According to ML-r²SCAN, MgAuSn in F-43m has a C12 of 60 GPa.
At the ML-r2SCAN and HSE06 level, Ca12AgV7O32 in P1 shows a C12 of 56 GPa.